Q: What does ML-r²SCAN give for a neutral Hf vacancy in Sc<sub>2</sub>HfAu<sub>3</sub> [Cmmm] (μ_Hf at the Hf-rich limit)?
A: The ΔE<sub>f</sub> is 1.3 eV.